Formula; Space group; Case; Functional; Remark; Formation energy (EF = Eg/2) [eV]
GeSi7; P-43m; N on Ge's site, in the growth that favours it most; ML-r²SCAN with HSE06 band edges; further charges may be stable; 3.82
BaC2; I4/mmm; Al on C's site, in the growth that favours it most; ML-r²SCAN with HSE06 band edges; further charges may be stable; 0.60